Surrogate-model predictions

Q: What does surrogate r2SCAN give for migration of interstitial nitrogen in HfO2 [P21/c] (monoclinic, charge -1)?
A: The energy barrier for diffusion (excluding formation) is 1.97 eV.

Task: estimate the surrogate HSE06 result for the Cl_C-Se_C pair in 4H-SiC (remark: shallow levels aren't counted).
Answer: 0/-1 thermodynamic level (from VBM) 2.94 eV